tetragonal KLiSe (space group P4/nmm, tetragonal) was studied in ML-HSE06, where its predicted least direct gap with spin-orbit coupling equals 3.5 eV.

Within ML-r2SCAN, rhombohedral Be12C8CaO4Sc4 (space group R3, rhombohedral) is found to have a predicted least direct gap with spin-orbit coupling of 1.1 eV.

Within ML-r2SCAN, triclinic Hf7O16Te (space group P1, triclinic) is found to have a predicted least direct gap with spin-orbit coupling of 3.5 eV.

Within ML-HSE06, tetragonal AsBeCdF (space group P4/nmm, tetragonal) is found to have a predicted least direct gap with spin-orbit coupling of 1.4 eV.

Within ML-r2SCAN+rVV10, monoclinic Cl6HfITeTl5 (space group C2/m, monoclinic) is found to have a predicted least direct gap with spin-orbit coupling of 2.2 eV.

MgBe2CdGe4P8 (space group C2/m) was studied in ML-GW (G0W0@r2SCAN), where its predicted least direct gap with spin-orbit coupling equals 1.7 eV.

monoclinic Br6CsPb2Rb (space group P2_1, monoclinic) was studied in ML-HSE06, where its predicted least direct gap with spin-orbit coupling equals 1.7 eV.

Within ML-r2SCAN, tetragonal F10Rb4Zn3 (space group I4/mmm, tetragonal) is found to have a predicted least direct gap with spin-orbit coupling of 5.5 eV.

Within ML-HSE06, orthorhombic F15Ho4Li3 (space group Pmma, orthorhombic) (remark: 4f levels left out) is found to have a predicted least direct gap with spin-orbit coupling of 9.1 eV.

Within ML-r2SCAN+rVV10, tetragonal ordered Mg0.25Hg0.75Se (space group I-4, tetragonal) is found to have a predicted least direct gap with spin-orbit coupling of 0.2 eV.

Within ML-r2SCAN+rVV10, triclinic Au4BiCa2S4Tl (space group P-1, triclinic) is found to have a predicted least direct gap with spin-orbit coupling of 1.1 eV.

Within ML-HSE06, Pb5V3O12Cl (space group P63/m) is found to have a predicted least direct gap with spin-orbit coupling of 3.9 eV.

Within ML-HSE06, orthorhombic BF7Zn2 (space group Pnma, orthorhombic) is found to have a predicted least direct gap with spin-orbit coupling of 7.2 eV.

Within ML-r2SCAN+rVV10, Cs12EuMg2Br19 (space group P21/m) is found to have a predicted least direct gap with spin-orbit coupling of 0.4 eV.

monoclinic BaS4SiSn (space group P2_1/m, monoclinic) was studied in ML-HSE06, where its predicted least direct gap with spin-orbit coupling equals 3.0 eV.

Within ML-r2SCAN+rVV10, hexagonal Cs4Cu6S5 (space group P-62c, hexagonal) is found to have a predicted least direct gap with spin-orbit coupling of 1.7 eV.

monoclinic AgF11Hf2Zn (space group C2/m, monoclinic) was studied in ML-HSE06, where its predicted least direct gap with spin-orbit coupling equals 5.6 eV.

monoclinic FLaO4Te (space group C2/m, monoclinic) was studied in ML-r2SCAN, where its predicted least direct gap with spin-orbit coupling equals 3.8 eV.

Within ML-r2SCAN+rVV10, orthorhombic Ge3S4Se4Si (space group C222_1, orthorhombic) is found to have a predicted least direct gap with spin-orbit coupling of 1.9 eV.

tetragonal ordered InSb0.75P0.25 (space group I-42m, tetragonal) was studied in ML-r2SCAN+rVV10, where its predicted least direct gap with spin-orbit coupling equals 0.1 eV.

Bi7O6F9 (space group Aem2) was studied in ML-r2SCAN, where its predicted least direct gap with spin-orbit coupling equals 3.4 eV.

Within ML-HSE06, triclinic O12SbTm3W2 (space group P1, triclinic) (remark: 4f levels left out) is found to have a predicted least direct gap with spin-orbit coupling of 3.4 eV.

Within ML-HSE06, rhombohedral As12Ge3Ra14 (space group R3, rhombohedral) is found to have a predicted least direct gap with spin-orbit coupling of 1.4 eV.

Within ML-HSE06, GeP2Se3S3 (space group R3) is found to have a predicted least direct gap with spin-orbit coupling of 1.3 eV.